# Output of a DFT surrogate for materials that may not exist (not calculations)

ML-r2SCAN+rVV10 run on (110) RbTlPbSnBr2Cl4 surface (space group #2) finished: surface energy = 0.22 J/m²
ML-r²SCAN run on HfO2–Ba3In interface, with 7 interfacial O atoms per nm² (remark: a learned potential made the glass) finished: unrelaxed work of separation = 2.92 J/m²
ML-r2SCAN on a learned potential's paths run on ZnZr2WO8 (space group #121), Zr vacancy migration, ion charge: 1, path: the easiest finished: migration barrier = 2.58 eV
ML-r2SCAN+rVV10 run on CaMnSiS4 (space group #23) finished: G-modulus = 17.3 GPa
ML-r²SCAN run on HfSiO4–AlAu interface, with 2 interfacial O atoms per nm² (remark: a learned potential made the glass) finished: unrelaxed work of separation = 1.63 J/m²
ML-r²SCAN run on RhBa5 (space group #123) finished: estimated band gap Eg = 0.00 eV
ML-r²SCAN run on diamond (111) covered by YC2 finished: energy per unit interface area = 2.89 J/m²
ML-HSE06 run on Ca3Fe3Bi4Se6Br6 (space group #12) finished: ε∞ = 6.50